{"formula": "Ca2ScIrO6", "sg": "P21/c", "xc": "ML-DFT (r2SCAN)", "plasma energy ħω_p [eV]": 1.46}
{"formula": "Mg2InSbN4", "sg": "No. 31", "xc": "ML-DFT (r2SCAN)", "clamped-ion permittivity ε_∞ computed with the r2SCAN functional": 5.43}
{"formula": "V6P3Pd2S5", "sg": "No. 63", "xc": "ML-DFT (r2SCAN)", "intrinsic resistivity at 300 K [μΩ-cm]": 112}
{"formula": "amorphous Si73Sc27 oxynitride with 35% N", "xc": "ML-DFT (r2SCAN)", "remark": "a learned potential made the glass", "estimated E_g (with band tails) [eV]": 3.15}
{"formula": "In5AlTe3O18", "sg": "No. 5", "xc": "ML-r2SCAN+rVV10", "bulk modulus [GPa]": 179}
{"formula": "Cr2(PO4)F", "sg": "No. 15", "case": "Cr vacancy (V_Cr) diffusion, ion charge: 2, path: the easiest", "xc": "ML-HSE06 on a learned potential's paths", "migration barrier E_m [eV]": 1.75}
{"formula": "Ba3Bi4O9", "sg": "No. 9", "xc": "ML-hybrid DFT (HSE06)", "estimated band gap [eV]": 2.83}
{"formula": "amorphous Si55Y30Al15 oxide", "xc": "an ML model of a learned potential", "ρ [g/cc]": 3.23}
{"formula": "LiYF4(101) (scheelite type)/Bi(0001) interface", "xc": "ML-r2SCAN+rVV10 with HSE06 band edges", "n-type Schottky barrier [eV]": 4.20}
{"formula": "ScVNi2Sn2", "sg": "No. 31", "case": "Ni vacancy (v_Ni) diffusion, ion charge: 2, path: the easiest", "xc": "ML-r2SCAN on a learned potential's paths", "migration barrier E_m [eV]": 1.54}
{"formula": "strontium hexahydroxozincate (Sr2Zn(OH)6)", "sg": "No. 14", "xc": "ML-r2SCANh", "estimated band gap [eV]": 5.32}
{"formula": "BiSb2PtO8", "sg": "No. 65", "xc": "ML-hybrid DFT (HSE06)", "estimated band gap [eV]": 0.00}
{"formula": "CsKPbCl6", "sg": "No. 149", "case": "(11-21) face", "xc": "ML-r2SCAN+rVV10", "surface energy γ [J/m²]": 0.18}
{"formula": "film of Al0.5Si0.5O1.27N0.32 on ML WSe2", "xc": "ML-r2SCAN with hybrid band edges", "remark": "a learned potential made the glass; this method failed a lab check", "conduction band offset (Al0.5Si0.5O1.27N0.32 minus WSe2) [eV]": 1.57}
{"formula": "film of Nb0.6Ti0.4O2.3 on 4H-SiC", "xc": "ML-r2SCAN with hybrid band edges", "remark": "a learned potential made the glass; this method failed a lab check", "conduction band offset (Nb0.6Ti0.4O2.3 minus 4H-SiC) [eV]": -0.24}
{"formula": "Rb7Pu3ScU2PaS14", "sg": "No. 129", "xc": "ML-HSEsol", "E_f [eV/atom]": -1.85}
{"formula": "MgCd2S3", "sg": "No. 44", "case": "point defect Cd_i, optimal growth conditions for forming the defect", "xc": "ML-r2SCAN with HSE06 band edges", "remark": "further charges may be stable", "formation energy (E_F = E_g/2) [eV]": 1.19}
{"formula": "amorphous SiO2/HfO2 interface modified by an oxide layer of 50 at.% Eu and 50 at.% W on a cation basis", "xc": "ML-DFT (r2SCAN)", "remark": "a learned potential made the glass; this method failed a lab check; the HfO2 is largely crystalline", "gate threshold voltage shift [V]": -0.291}
{"formula": "CsAg7B2Pt3S10", "sg": "P-3m1", "xc": "ML-DFT (r2SCAN)", "electronic dielectric constant": 6.95}
{"formula": "Sm3PtGa5O14", "sg": "No. 29", "xc": "ML-DFT (r2SCAN)", "modulus of rigidity [GPa]": 74}
{"formula": "PbF2(110) (fluorite type)/Pt(001) interface", "xc": "ML-r2SCAN+rVV10 with HSE06 band edges", "n-type Schottky barrier [eV]": 3.22}
{"formula": "CoMoN2", "sg": "No. 186", "case": "(10-10) face", "xc": "ML-DFT (r2SCAN)", "NH3 adsorption energy (r2SCAN) [eV]": -1.31}
{"formula": "bilayer BiTaCl6", "xc": "ML-r2SCAN+rVV10", "remark": "this method failed a lab check", "reversible work of separation per unit interface area [J/m²]": 0.206}
{"formula": "CsPO(OH)4", "sg": "C2", "xc": "ML-DFT (r2SCAN)", "static dielectric constant κ": 5.85}
{"formula": "CsMg2Ag3Sb2", "sg": "R-3m", "xc": "ML-DFT (PBEsol)", "modulus of rigidity [GPa]": 14.6}
{"formula": "KAlAsPS5", "sg": "P-4m2", "xc": "ML-r2SCANh", "remark": "without LO-TO splitting", "maximum zone-center phonon frequency (no LO-TO splitting) [cm^-1]": 588}
{"formula": "Li3Se2S2", "sg": "C2/m", "xc": "ML-r2SCAN+rVV10", "E_f [eV/atom]": -0.89}
{"formula": "amorphous Sn62Ga21Zn9Ag8 oxide", "xc": "ML-r2SCAN+rVV10", "remark": "a learned potential made the glass", "ΔE_f [eV/atom]": -1.74}
{"formula": "HgS", "sg": "P3121", "case": "(10-10) surface", "xc": "ML-DFT (r2SCAN)", "IP [eV]": 6.12}
{"formula": "ScTi12Si2Ag2Ge6", "sg": "No. 12", "xc": "ML-DFT (r2SCAN)", "intrinsic resistivity at 300 K [μΩ-cm]": 116}
{"formula": "C6H10O5", "sg": "No. 4", "xc": "ML-DFT (r2SCAN)", "electronic dielectric constant": 2.39}
{"formula": "rhombohedral CaCN2(01-12)/cubic SiGe(110) heterostructure", "xc": "ML-r2SCAN+rVV10 with HSE06 band edges", "VBO (CaCN2 relative to SiGe) [eV]": -2.97}